Approximate values from a learned model for materials that may not exist.

We ran ML-DFT-r2SCAN on hexagonal La-Pd-Ag-In compound La3Pd2AgIn3 in P-62m and found that its electron-phonon resistivity at 300 K is 60 uOhm cm. When tetragonal Ti-Mn-Fe compound TiMnFe4 in I41md is calculated with ML-DFT-PBEsol, the electron-phonon resistivity at 300 K is 30.6 uOhm cm. We ran ML-PBEsol with spin–orbit coupling on tetragonal Mn-Ga compound MnGa in I4/mmm and found that its electron-phonon resistivity at 300 K is 29.7 uOhm cm. When orthorhombic lanthanum gallium germanide La2Ga3Ge in Pmm2 is calculated with ML-DFT-PBEsol, the electron-phonon resistivity at 300 K is 51 uOhm cm. We ran ML-DFT-PBEsol on tetragonal scandium tin oxide ScSnO in P4/nmm and found that its electron-phonon resistivity at 300 K is 19.7 uOhm cm. We ran ML-DFT-r2SCAN on hexagonal LaYGa4Co4B2 in P63/mmc and found that its electron-phonon resistivity at 300 K is 38.9 uOhm cm. When Na2Au3Bi5 in Cmc21 is calculated with ML-DFT-r2SCAN, the electron-phonon resistivity at 300 K is 133 uOhm cm. When MnTa in C2/m is calculated with ML-DFT-PBEsol, the electron-phonon resistivity at 300 K is 64 uOhm cm.